Machine-learning estimates, not calculations

Within ML-predicted r²SCAN+rVV10, a film of cubic Ni3Ge(111) on cubic Xe(100) (remark: this method failed a lab check: work of separation) is found to have a work of separation of 0.29 J/m2.
a film of orthorhombic LaCrO3(110) on trigonal Ge2As2Te5(0001) was studied in ML-predicted r²SCAN+rVV10, where its work of separation equals 0.39 J/m2.
a film of cubic NbRuSb(110) on rhombohedral IrF3(10-14) was studied in ML-predicted r²SCAN+rVV10, where its work of separation equals 3.19 J/m2.
Within ML-predicted r²SCAN+rVV10, Fd-3m ZrW2(100) on I4/mmm TiH2(101) is found to have a work of separation of 3.23 J/m2.
a film of β-WP2(010) on orthorhombic MgGeN2(120) was studied in ML-predicted r²SCAN+rVV10 (remark: this method failed a lab check: work of separation), where its work of separation equals 2.43 J/m2.
a film of orthorhombic CuTe(001) on hexagonal LaCu2(10-11) was studied in ML-predicted r²SCAN+rVV10, where its work of separation equals 1.46 J/m2.
Within ML-predicted r²SCAN+rVV10, a film of CaCu5-type ThIr5(10-10) on bcc Na(110) is found to have a work of separation of 2.09 J/m2.
Within ML-predicted r²SCAN+rVV10, a film of trigonal Pr2O2S(0001) on orthorhombic BaZnOS(011) is found to have a work of separation of 0.76 J/m2.
Sn(100) in contact with B-terminated aluminium diboride-type MgB2(0001) was studied in ML-predicted r²SCAN+rVV10 (remark: this method has passed no lab check, and failed one on pairs that react), where its work of separation equals 2.3 J/m2.
Within ML-predicted r²SCAN+rVV10, a film of L12 VIr3(100) on hexagonal NbB2(0001) is found to have a work of separation of 6.7 J/m2.
a film of cubic ThN(110) on cubic TiW(110) [bcc (110)] was studied in ML-predicted r²SCAN+rVV10, where its work of separation equals 3.12 J/m2.
Within ML-predicted r²SCAN+rVV10, a film of fcc Al(100) on cubic LaSb(100) is found to have a work of separation of 1.19 J/m2.